1. film of Pm-3m PaIr$_3$(110) on P-4m2 InGaSb$_2$(112) [zincblende (110)]: ML-r2SCAN+rVV10 (remark: this method failed a lab check) ideal work of separation (W$_{sep}$) 3.18 J/m2
2. film of R-3m NaScO$_2$(0001) on P6$_3$/mmc Ru(10-11), coincidence cell 4: ML-r2SCAN+rVV10 (remark: this method failed a lab check) ideal work of separation (W$_{sep}$) 0.63 J/m2